Approximate values: calculated results with some random noise added.

Within the approximate r2SCAN approximation, the energy on the substitutional site in the interior of Ge relative to the main interface site for Bi substituting for Ge or Si at the Ge/Si(001) heterointerface (1.69×10¹⁴ atoms/cm²) takes the value 0.09 eV.
We report the approximate HSE06 binding energy of the complex (neutral pair from neutral constituents, positive = bound) for the La_Al–Ti_Al center in α-Al2O3 (R-3c) as about 0.2 eV.
If approximate r2SCAN is used for the As_N–Sc_Ga center in wurtzite GaN (P6_3mc), the resulting ΔE relative to the closest pair (lowest found, q = 0, d = 3.74 Å) is -0.16 eV.
When Si on Ga's site next to a vacancy of In in InGaZnO4 (P2/m, an ordered alloy) (remark: Si_Ga–v_In(+2) can rearrange into a lower defect; the host may rearrange around Si_Ga–v_In(+2); a lower state of Si_Ga–v_In(+2) may be missing; Si_Ga–v_In can rearrange into a lower defect; the host may rearrange around v_In(0)) is treated with approximate HSE06, the binding energy of the complex (Si_Ga^+ + V_In^0 + h⁺ ⇌ (Si_Ga–V_In)^2+, positive = bound) is about 0.83 eV.
With approximate r2SCAN, the dopant segregation energy (interface minus Si bulk) for S replacing Ge or Si at the interface between Si0.75Ge0.25 and the Si(001) substrate (1.69×10¹⁴ atoms/cm²) (remark: the alloy is an ordered stand-in) is about -0.04 eV.
The approximate HSE06 result for the (0/-) acceptor level below the conduction band of the Ca_Ga–Fe_Ga center in wurtzite GaN is 2.3 eV.
Result for interfacial Cu_i in Si0.75Ge0.25/Si(110) (1.19×10¹⁴ atoms/cm²) (remark: the alloy is an ordered stand-in), approximate r2SCAN level, dopant segregation energy (interface minus Si bulk): about -0.01 eV.
We consider C in a void of the film (site 3, with 1 Ti and 3 Si as neighbours) at a contact of amorphous Ti0.50Si0.50 on Si, sample 1, for which the approximate r²SCAN (VASP, relaxed) change in electron Schottky barrier height is 0.04 eV.
We report the approximate HSE06 (3+/2+) triple donor level below the conduction band for Ca on Zr's site next to N on O's site in monoclinic ZrO2 (P21/c) as 4.47 eV.
At the approximate r2SCAN level, the rigid work of separation for Pt3Ag in contact with amorphous SiO2 (remark: a learned potential made the glass) is about 0.1 J/m².
The table lists the approximate HSE06 metastable (+/0) donor level above the valence band for Si on Hf's site next to a vacancy of O in HfZrO4 (Pc, an ordered alloy) as 4.28 eV.
The entry for the interface of Si on Si0.75Ge0.25(001) (remark: the alloy is an ordered stand-in) records the approximate r2SCAN Ec(Si) - Ec(Si0.75Ge0.25) as -0.13 eV.
In approximate r2SCAN, the ΔE relative to the closest pair (lowest found, q = +2, d = 3.56 Å) associated with As on C's site next to P on C's site in C (Fd-3m) is about -2.42 eV.
We consider interstitial N (N_i) diffusion in cubic ZnSe (F-43m, zinc-blende, neutral, unpaired electrons: 1), for which the approximate r2SCAN three-dimensional migration energy is about 0.72 eV.
Going by approximate r²SCAN+rVV10 with HSE06 band edges, the Ev(HfSeS) - Ev(PtTeSe) for a bilayer with PtTeSe on top of HfSeS (remark: this method failed a lab check: barrier for holes) should be about -0.80 eV.
This section concerns an InP/In0.9375Al0.0625As0.125P0.875 heterostructure, (001) orientation, at the in-plane lattice constant of InP, whose Ev(InP) - Ev(In0.9375Al0.0625As0.125P0.875) in approximate HSE06 + SOC is about -0.04 eV.
Here the segregation energy with respect to a bulk site for interstitial P in the amorphous film of an a-Ti0.50Si0.50/Si contact (site 3, 1 Ti and 6 Si neighbors, sample 22) is given by approximate r²SCAN (VASP, relaxed) as about -0.13 eV.
